# Learned estimates of DFT results (not calculations)

Formula, Method, GB segregation free energy [eV]
H in Cu at 800 K, ML-r2SCAN, -0.20
Cd solute in Ni at 400 K, ML-r2SCAN, -0.75
F solute in Pt at 400 K, ML-r2SCAN, -0.70
Sr solute in Cu at 750 K, ML-r2SCAN, -1.94